Surrogate-model predictions

Task: estimate the ML-HSE06 hybrid DFT result for a pair made of a vacant Ca site and Ba incorporated on the Ca sublattice in fluorite calcium difluoride (remark: shallow levels aren't counted).
Answer: charge-state transition level (−/2−) referenced to the VBM 2.14 eV

Task: estimate the ML-estimated HSE06 hybrid DFT result for a pair made of Li incorporated on the Si sublattice and Cu incorporated on the Si sublattice in alpha-quartz silicon(IV) oxide (#154) (remark: shallow levels aren't counted).
Answer: acceptor ionization energy (0/−) 2.44 eV

Q: What does ML-predicted HSE06 hybrid DFT give for a pair made of a vacant O site and W incorporated on the Hf sublattice in orthorhombic HfO2 (hafnium(IV) oxide) (#29) (remark: shallow levels aren't counted)?
A: The charge-state transition level (4−/6−) referenced to the VBM is 5.83 eV.

Q: What does ML-HSE06 hybrid DFT give for a pair made of a vacant Al site and Cd incorporated on the Al sublattice in AlN (aluminium nitride) (remark: shallow levels aren't counted)?
A: The acceptor ionization energy (0/−) is 1.6 eV.

Task: estimate the ML-estimated HSE06 hybrid DFT result for a pair made of Cl at an interstitial site and Ga incorporated on the Al sublattice in theta-aluminum(III) oxide (#12) (remark: shallow levels aren't counted).
Answer: acceptor ionization energy (0/−) 3.9 eV

Task: estimate the ML-predicted HSE06 hybrid DFT result for a pair made of Mg incorporated on the La sublattice and K incorporated on the La sublattice in rhombohedral perovskite lanthanum aluminium oxide (remark: shallow levels aren't counted).
Answer: charge-state transition level (2−/3−) referenced to the VBM 1.05 eV

Q: What does estimated HSE06 hybrid DFT give for a pair made of Sn incorporated on the Zn sublattice and Li incorporated on the Zn sublattice in ZnSe (zinc monoselenide) (remark: shallow levels aren't counted)?
A: The charge-state transition level (+/−) referenced to the VBM is 1.95 eV.

Q: What does ML-estimated HSE06 hybrid DFT give for a pair made of Li incorporated on the Mg sublattice and As incorporated on the O sublattice in MgO (magnesium monoxide) (remark: shallow levels aren't counted)?
A: The charge-state transition level (+/0) referenced to the VBM is 1.85 eV.

Q: What does ML-estimated HSE06 hybrid DFT give for As on N's site next to Ge on B's site in BN (F-43m) (remark: shallow levels aren't counted)?
A: The charge-state transition level (+/−) referenced to the VBM is 4.93 eV.

Q: What does estimated HSE06 hybrid DFT give for a pair made of S incorporated on the C sublattice and F incorporated on the C sublattice in 4H-carborundum (#186) (remark: shallow levels aren't counted)?
A: The charge-state transition level (3+/2+) referenced to the VBM is 1.85 eV.

Q: What does ML-predicted HSE06 hybrid DFT give for a pair made of Li at an interstitial site and Re incorporated on the W sublattice in 2H-tungsten(IV) selenide (remark: shallow levels aren't counted)?
A: The charge-state transition level (+/0) referenced to the VBM is 0.91 eV.

Q: What does estimated HSE06 hybrid DFT give for a pair made of H at an interstitial site and Fe at an interstitial site in cubic diamond (carbon) (remark: shallow levels aren't counted)?
A: The acceptor ionization energy (0/−) is 5.14 eV.

Q: What does ML-estimated HSE06 hybrid DFT give for F on O's site next to Ni on La's site in hexagonal La2O3 (P-3m1) (remark: shallow levels aren't counted)?
A: The charge-state transition level (+/0) referenced to the VBM is 1.06 eV.

Task: estimate the surrogate HSE06 hybrid DFT result for Ag on Cd's site next to As on Cd's site in zinc-blende CdTe (F-43m) (remark: shallow levels aren't counted).
Answer: charge-state transition level (0/2−) referenced to the VBM 1.43 eV

Q: What does ML-HSE06 hybrid DFT give for a pair made of Sr incorporated on the Si sublattice and Br incorporated on the N sublattice in β-trisilicon tetranitride (remark: shallow levels aren't counted)?
A: The charge-state transition level (2+/+) referenced to the VBM is 0.74 eV.

Q: What does surrogate HSE06 hybrid DFT give for interstitial H next to interstitial Mn in zinc-blende AlAs (F-43m) (remark: shallow levels aren't counted)?
A: The charge-state transition level (+/0) referenced to the VBM is 0.77 eV.

Task: estimate the estimated HSE06 hybrid DFT result for a pair made of a vacant Ga site and Ca incorporated on the Ga sublattice in GaP (gallium monophosphide) (remark: shallow levels aren't counted).
Answer: acceptor ionization energy (0/−) 0.61 eV

Task: estimate the ML-predicted HSE06 hybrid DFT result for a pair made of P incorporated on the O sublattice and N incorporated on the O sublattice in bixbyite yttrium sesquioxide (remark: shallow levels aren't counted).
Answer: charge-state transition level (+/0) referenced to the VBM 3.11 eV

Q: What does surrogate HSE06 hybrid DFT give for a pair made of Si incorporated on the Zr sublattice and In incorporated on the Zr sublattice in baddeleyite (zirconium(IV) oxide) (remark: shallow levels aren't counted)?
A: The charge-state transition level (2−/3−) referenced to the VBM is 5.05 eV.

Task: estimate the surrogate HSE06 hybrid DFT result for a pair made of Li at an interstitial site and Fe incorporated on the Ge sublattice in hexagonal germanium(IV) oxide (remark: shallow levels aren't counted).
Answer: charge-state transition level (+/0) referenced to the VBM 2.1 eV

Task: estimate the surrogate HSE06 hybrid DFT result for a pair made of H at an interstitial site and Si incorporated on the O sublattice in rutile titanium(IV) oxide (#136) (remark: shallow levels aren't counted).
Answer: charge-state transition level (5+/3+) referenced to the VBM 2.44 eV

Q: What does ML-estimated HSE06 hybrid DFT give for a pair made of Sc incorporated on the Ga sublattice and S incorporated on the O sublattice in β-gallium sesquioxide (remark: shallow levels aren't counted)?
A: The charge-state transition level (4+/2+) referenced to the VBM is 1.23 eV.

Task: estimate the ML-HSE06 hybrid DFT result for a pair made of K at an interstitial site and Cu incorporated on the In sublattice in InP (indium monophosphide) (remark: shallow levels aren't counted).
Answer: acceptor ionization energy (0/−) 0.15 eV

Task: estimate the ML-HSE06 hybrid DFT result for a pair made of Li incorporated on the Mo sublattice and B incorporated on the Mo sublattice in 2H-moly disulfide (remark: shallow levels aren't counted).
Answer: charge-state transition level (3−/4−) referenced to the VBM 1.41 eV

Q: What does estimated HSE06 hybrid DFT give for I on O's site next to Ti on In's site in bixbyite In2O3 (Ia-3) (remark: shallow levels aren't counted)?
A: The charge-state transition level (4+/2+) referenced to the VBM is 0.38 eV.

Task: estimate the ML-estimated HSE06 hybrid DFT result for a pair made of a vacant Ga site and Ge incorporated on the In sublattice in monoclinic InGaZnO4 (indium gallium zinc oxide) (#10) (ordered mixed crystal) (remark: shallow levels aren't counted).
Answer: charge-state transition level (2+/+) referenced to the VBM 0.19 eV

Q: What does ML-predicted HSE06 hybrid DFT give for a pair made of Mn at an interstitial site and F incorporated on the O sublattice in monoclinic HfZrO4 (hafnium zirconate) (#7) (ordered mixed crystal) (remark: shallow levels aren't counted)?
A: The charge-state transition level (3−/4−) referenced to the VBM is 5.54 eV.

Task: estimate the estimated HSE06 hybrid DFT result for a pair made of Y incorporated on the Si sublattice and P incorporated on the Si sublattice in sinoite (disilicon dinitride oxide) (remark: shallow levels aren't counted).
Answer: charge-state transition level (0/2−) referenced to the VBM 5.24 eV

Task: estimate the estimated HSE06 hybrid DFT result for a pair made of Zr incorporated on the Sr sublattice and Y incorporated on the Sr sublattice in antiferrodistortive strontium titanium trioxide (remark: shallow levels aren't counted).
Answer: charge-state transition level (2+/+) referenced to the VBM 3.32 eV

Task: estimate the ML-HSE06 hybrid DFT result for a pair made of K at an interstitial site and Ti incorporated on the Ga sublattice in GaN (gallium mononitride) (remark: shallow levels aren't counted).
Answer: charge-state transition level (2+/+) referenced to the VBM 2.31 eV

Task: estimate the estimated HSE06 hybrid DFT result for a pair made of a vacant O site and Si incorporated on the O sublattice in rutile tin(IV) oxide (remark: shallow levels aren't counted).
Answer: charge-state transition level (6+/4+) referenced to the VBM 0.97 eV